Learned estimates of DFT results for real and hypothetical materials

With ML-r2SCAN+rVV10, we obtain for Ce(111) on GeO2(110) (rutile structure) a spacing of 1.5 Å. Calculations on the iron(110)/tungsten dioxide (111) interface with ML-r2SCAN+rVV10 yield a spacing of 1.6 Å. With ML-r2SCAN+rVV10, we obtain for the aluminum(001)/molybdenum dioxide (100) interface a spacing of 1.3 Å. Calculations on Au(001) on Li3PO4(010) (lithiophosphate structure) with ML-r2SCAN+rVV10 yield a spacing of 2.6 Å. With ML-r2SCAN+rVV10, we obtain for the copper(001)/lanthanum indate (100) interface a spacing of 1.6 Å. Calculations on Pb(001) on BeO(11−20) (wurtzite structure) with ML-r2SCAN+rVV10 yield a spacing of 3.2 Å. With ML-r2SCAN+rVV10, we obtain for the lithium(110)/tungsten monoboride (112) interface a spacing of 1.8 Å. Calculations on the ruthenium(0001)/Ti-terminated titanium silicon carbide (0001) interface with ML-r2SCAN+rVV10 yield a spacing of 2.3 Å. Calculations on the iron(110)/SnO2-terminated barium stannate (001) interface with ML-r2SCAN+rVV10 yield a spacing of 1.8 Å. Calculations on the lead(111)/osmium diboride (210) interface with ML-r2SCAN+rVV10 yield a spacing of 1.7 Å. Calculations on the platinum(001)/Ga-terminated Ti2GaC(0001) interface with ML-r2SCAN+rVV10 yield a spacing of 1.8 Å. Calculations on Ni(111) on La2O3(0001) (A-type sesquioxide structure) with ML-r2SCAN+rVV10 yield a spacing of 1.7 Å. With ML-r2SCAN+rVV10, we obtain for the bismuth(0001)/platinum silicide (210) interface a spacing of 1.9 Å. With ML-r2SCAN+rVV10, we obtain for Sb(0001) on TiO2-ended BaTiO3(001) (cubic perovskite structure) a spacing of 2.8 Å. With ML-r2SCAN+rVV10, we obtain for the rhodium(111)/iridium oxide (100) interface a spacing of 1.7 Å. Calculations on the potassium(110)/titanium monosilicide (210) interface with ML-r2SCAN+rVV10 yield a spacing of 2.5 Å. With ML-r2SCAN+rVV10, we obtain for the sodium(110)/rutile-structured silica(100) interface a spacing of 2.4 Å. With ML-r2SCAN+rVV10, we obtain for the chromium(110)/corundum-structured gallium oxide (0001) interface a spacing of 1.8 Å. Calculations on the nickel monoaluminide (110)/palladium monosilicide (011) interface with ML-r2SCAN+rVV10 yield a spacing of 1.8 Å. With ML-r2SCAN+rVV10, we obtain for the gold(001)/nickel disilicide (110) interface a spacing of 2.0 Å. Calculations on Os(0001) on SiC(110) (zinc blende structure) with ML-r2SCAN+rVV10 yield a spacing of 2.0 Å. With ML-r2SCAN+rVV10, we obtain for Li(110) on Mg-ended KMgF3(001) (cubic perovskite structure) a spacing of 2.1 Å. Calculations on In(101) on O-ended PtCoO2(0001) (delafossite structure) with ML-r2SCAN+rVV10 yield a spacing of 2.0 Å. Calculations on the potassium(110)/niobium nitride (001) interface with ML-r2SCAN+rVV10 yield a spacing of 2.8 Å. Calculations on the tungsten(110)/platinum silicide (210) interface with ML-r2SCAN+rVV10 yield a spacing of 1.9 Å. Calculations on the CuZn(110)/lithium oxide (110) interface with ML-r2SCAN+rVV10 yield a spacing of 2.3 Å. With ML-r2SCAN+rVV10, we obtain for CoAl(110) on AlF3(10−10) (rhombohedral trifluoride structure) a spacing of 2.2 Å. Calculations on the nickel monoaluminide (110)/ruthenium dioxide (101) interface with ML-r2SCAN+rVV10 yield a spacing of 1.3 Å. With ML-r2SCAN+rVV10, we obtain for the iridium(111)/Hf-terminated strontium hafnate (010) interface a spacing of 2.2 Å. With ML-r2SCAN+rVV10, we obtain for Sb(0001) on Mo2C(101) (ζ-Fe2N structure) a spacing of 1.8 Å. With ML-r2SCAN+rVV10, we obtain for the AgMg(110)/N-terminated molybdenum mononitride (11−20) interface a spacing of 1.3 Å. Calculations on the nickel(111)/tungsten disilicide (001) interface with ML-r2SCAN+rVV10 yield a spacing of 1.8 Å.